Estimated by a model fitted to DFT

Crystal, Symmetry, Case, Method, Result
InGaZnO4, P2/m, "I on O's site next to Ta on Zn's site, an ordered alloy", estimated HSE06, binding energy Eb (positive = bound) for I_O• + Ta_Zn••• ⇌ (I_O-Ta_Zn)•••• -1.04 eV
diamond cubic Si, Fd-3m, Sn on Si's site next to interstitial Fe, estimated HSE06, binding energy Eb (positive = bound) for neutral defects -0.01 eV
gallium monoarsenide, -, Si_Ga-Cd_Ga pair, surrogate HSE06, "binding energy Eb (positive = bound) for p-type limit, EF = Ev 0.34 eV"
hafnium zirconate, Pc, "N_O-K_Zr pair, chemically ordered alloy", surrogate HSE06, binding energy Eb (positive = bound) for K_Zr′ + N_O••• ⇌ (K_Zr-N_O)•• 3.01 eV
monoclinic zirconium(IV) oxide, P21/c, Te_O-Be_Zr pair, surrogate HSE06, binding energy Eb (positive = bound) for Be_Zr× + Te_O•••••• ⇌ (Be_Zr-Te_O)•••••• 4.66 eV
low quartz (silicon(IV) oxide), -, Sn_Si-Ga_Si pair, ML-predicted HSE06, binding energy Eb (positive = bound) for EF = Ev + Eg/2 -0.05 eV
c-BAs, -, Ba on B's site next to Cu on B's site, surrogate HSE06, binding energy Eb (positive = bound) for neutral defects 0.98 eV
gallium monophosphide, -, K_i-Ca_Ga pair, ML-HSE06, binding energy Eb (positive = bound) for neutral defects 2.76 eV